Surrogate-model predictions

Crystal, Functional, Remark, Interfacial work of separation [J/m^2]
MoN-terminated MoN (11−20)/Tl (0001) interface, surrogate r²SCAN+rVV10, "this method has passed no lab check, and failed one on pairs that react", 1.52
ScAl3N4 (010) [Cm] [wurtzite (11-20)] on Ag2SO4 (001) [Fddd], surrogate r²SCAN+rVV10, -, 1.45
R-3m Cs2O(0001) on I4/mmm Bi2O2Se(101), surrogate r²SCAN+rVV10, -, 0.37
Pt (100) [Fm-3m] on OsSb2 (010) [Pnnm], surrogate r²SCAN+rVV10, this method failed a lab check: work of separation, 3.05
CaHCl (001) [P4/nmm] on MgO (100) [Fm-3m], surrogate r²SCAN+rVV10, -, 0.27
SrMg (100) [Pm-3m] on Pb2ZrTiO6 (100) [I4mm] [perovskite (110)], surrogate r²SCAN+rVV10, this method failed a lab check: work of separation, 2.29
AgCd2GaS4 (100) [Pmn2_1] on CaBr2 (010) [Pnnm], surrogate r²SCAN+rVV10, -, 0.43
Cmce Ga(100) on P6222 TaGe2(0001), surrogate r²SCAN+rVV10, -, 1.91
PrMg (110) [Pm-3m] on SrF2 (110) [Fm-3m], surrogate r²SCAN+rVV10, this method failed a lab check: work of separation, 0.84
R-3c IrF3(10-11) on Fm-3m YN(100), surrogate r²SCAN+rVV10, -, 2.39
Ir2Si (010) [Pnma] on ScRh3 (100) [Pm-3m], surrogate r²SCAN+rVV10, -, 4.54
I4/mmm MoSi2(110) on P63/mmc BaAgP(11-20), surrogate r²SCAN+rVV10, this method failed a lab check: work of separation, 1.69
Ba2SnO4 (001) [I4/mmm] on MgAl2O4 (100) [Fd-3m], surrogate r²SCAN+rVV10, -, 1.33
LaPt2 (110) [Fd-3m] on NdAlO3 (11-20) [R-3c], surrogate r²SCAN+rVV10, this method failed a lab check: work of separation, 1.85
I41/amd Mo2N(001) on I-4 ZnGa2Te4(100), surrogate r²SCAN+rVV10, this method failed a lab check: work of separation, 1.58
I4/mcm Co2B(110) on Fm-3m LiF(100), surrogate r²SCAN+rVV10, this method failed a lab check: work of separation, 0.61
Ni (100) [Fm-3m] on Ge (110) [Fd-3m], surrogate r²SCAN+rVV10, this method failed a lab check: work of separation, 3.55
Nb3Ge (110) [Pm-3n] on PdCoO2 (01-12) [R-3m], surrogate r²SCAN+rVV10, -, 3.45
ScSi (001) [Cmcm] on NbAu2 (10-10) [P6/mmm], surrogate r²SCAN+rVV10, -, 3.43
RbLaSe2 (10-14) [R-3m] on MoTe2 (0001) [P6_3/mmc], surrogate r²SCAN+rVV10, -, 0.33
MoSi2 (101) [I4/mmm] on Sn (100) [I4_1/amd], surrogate r²SCAN+rVV10, -, 1.76
HfSi (210)/Cu (111) interface, surrogate r²SCAN+rVV10, "this method has passed no lab check, and failed one on pairs that react", 2.98
R-3m LiRhO2(0001) on R-3c PrAlO3(0001), surrogate r²SCAN+rVV10, -, 1.35
SrCN2 (01-12) [R-3m] on AgAlS2 (101) [I-42d], surrogate r²SCAN+rVV10, -, 0.77